Properties predicted by machine learning (not calculations):

1. AlSn₃Ag₂ [No. 15]: ML-r²SCAN interband ε2 (1 eV) 64
2. Zn₉AsSi₂ [No. 2]: ML-r²SCAN interband ε2 (1 eV) 39
3. FeNbSb₂ [No. 139]: ML-r²SCAN interband ε2 (1 eV) 32
4. Pt₂Ru₂Co₃In₃Zr₇ [No. 189]: ML-r²SCAN interband ε2 (1 eV) 30
5. PtYSi₂ [No. 71]: ML-r²SCAN interband ε2 (1 eV) 21
6. Rh₄Y₃Ge₂ [No. 189]: ML-r²SCAN interband ε2 (1 eV) 34
7. ordered Sr₁.₅Ca₁.₅In₂Pd₂C₂ [No. 12]: ML-r²SCAN interband ε2 (1 eV) 20
8. Ca2NiGa2 [C2/m]: ML-r²SCAN interband ε2 (1 eV) 29
9. CaPdPt2 [Amm2]: ML-r²SCAN interband ε2 (1 eV) 39
10. Sc₃Si₂Ag₆Ge [No. 123]: ML-r²SCAN interband ε2 (1 eV) 27
11. Ca2Ga3I [P-421m]: ML-r²SCAN interband ε2 (1 eV) 13
12. Sc3Pt7Zn2 [P63/mmc]: ML-r²SCAN interband ε2 (1 eV) 40
13. Pd₂Si [No. 58]: ML-r²SCAN interband ε2 (1 eV) 21
14. In₃Pt₂Y₃ [No. 189]: ML-r²SCAN interband ε2 (1 eV) 39
15. ZrTa₂S [No. 63]: ML-r²SCAN interband ε2 (1 eV) 38
16. Mn2IrSi2 [C2/m]: ML-r²SCAN interband ε2 (1 eV) 28
17. Zr3Zn10Cd3 [Cmmm]: ML-r²SCAN interband ε2 (1 eV) 37
18. In₄GeSbTe₂ [No. 10]: ML-r²SCAN interband ε2 (1 eV) 12
19. Rh₅Ta [No. 65]: ML-r²SCAN interband ε2 (1 eV) 72
20. MgGe₉Al₂ [No. 123]: ML-r²SCAN interband ε2 (1 eV) 17
21. Al₇Ni₅Ca [No. 44]: ML-r²SCAN interband ε2 (1 eV) 45
22. Sn₂CoNb₂O [No. 12]: ML-r²SCAN interband ε2 (1 eV) 30
23. Ca2NiCuP2 [P-6m2]: ML-r²SCAN interband ε2 (1 eV) 11
24. LaAuIn2 [Cmcm]: ML-r²SCAN interband ε2 (1 eV) 34
25. Ca₃TlSiGe₄Pd₃ [No. 1]: ML-r²SCAN interband ε2 (1 eV) 28
26. Y₂La₃Se [No. 164]: ML-r²SCAN+rVV10 interband ε2 (1 eV) 37
27. ordered SrMo₂In₀.₅Al₁.₅ [No. 129]: ML-r²SCAN interband ε2 (1 eV) 28
28. Ta₃Se₂ [No. 139]: ML-r²SCAN interband ε2 (1 eV) 21
29. InSiNi₄P [No. 166]: ML-r²SCAN interband ε2 (1 eV) 30
30. Ga₄ZnLa [No. 191]: ML-r²SCAN interband ε2 (1 eV) 65
31. CoIr₄Nb₅ [No. 123]: ML-r²SCAN interband ε2 (1 eV) 24
32. Ga₃MgLa₂ [No. 69]: ML-r²SCAN interband ε2 (1 eV) 26